At the ML-r²SCAN+rVV10 level, C14H18Br2N6O6Pd (space group P-1) shows a hole effective mass mp* of 11.8 m0.
At the ML-r²SCAN+U level, Li3Al2VO6 (space group C2/m) shows a hole effective mass mp* of 10.3 m0.
At the ML-r²SCAN+U level, monoclinic SiAg2Mo6O21 (space group P2_1, No. 4) shows a hole effective mass mp* of 10.7 m0.
At the ML-r²SCAN+rVV10 level, CsGdCdSe3 (space group Cmcm) shows a hole effective mass mp* of 0.91 m0.
According to ML-r²SCAN+rVV10, tetragonal SrCa3O6 (space group P4/nmm, No. 129) has a hole effective mass mp* of 2.43 m0.
According to ML-r²SCAN+U, triclinic RhMoTiCsCl12 (space group P-1, No. 2) has a hole effective mass mp* of 8.2 m0.
According to ML-r²SCAN+rVV10, Ag4TeC2SO4 (space group Cmc21) has a hole effective mass mp* of 0.89 m0.
At the ML-r²SCAN+U level, tetragonal CoBa2Si2O7 (space group P4_2/mmc, No. 131) shows a hole effective mass mp* of 17.7 m0.